Machine-learning estimates, not calculations

Formula & Symmetry & System & Method & Result \\
\hline
magnesium oxide & - & Y-C pair ($\mathrm{Y_{Mg}}$–$\mathrm{C_{i}}$) & ML-HSE06 hybrid DFT & binding energy of the complex ($\mathrm{Y_{Mg}}^{+}$ + $\mathrm{C_{i}}^{2+}$ -> ($\mathrm{Y_{Mg}}$-$\mathrm{C_{i}}$)$^{3+}$, energy released on pairing) -0.79 eV \\
HZO & Pc, No. 7 & In-Na pair ($\mathrm{In_{Zr}}$–$\mathrm{Na_{i}}$), modeled as an ordered alloy & ML-predicted HSE06 hybrid DFT & binding energy of the complex ($\mathrm{In_{Zr}}^{-}$ + $\mathrm{Na_{i}}^{+}$ -> ($\mathrm{In_{Zr}}$-$\mathrm{Na_{i}}$)$^{0}$, energy released on pairing) 0.38 eV \\